Machine-learning estimates, not calculations

ML-predicted DFT-HSE06 gives an Al–Cu defect pair (AlHf–CuHf) in baddeleyite-type hafnium oxide a binding energy of the complex (Al_Hf⁻ + Cu_Hf²⁻ ⇌ (Al_Hf-Cu_Hf)³⁻, energy cost of separating the pair) of 0.18 eV.